Machine-learning estimates for materials that may not exist:

- F-43m InP(110) covered by Fd-3m LaMg2(111): ML-r2SCAN+rVV10 with HSE06 band edges (remark: this method failed a lab check) electron barrier 0.3 eV
- Pm-3m RuAl(100) on I-42m NiSi3P4(102): ML-r2SCAN+rVV10 with HSE06 band edges (remark: this method failed a lab check) electron barrier 0.5 eV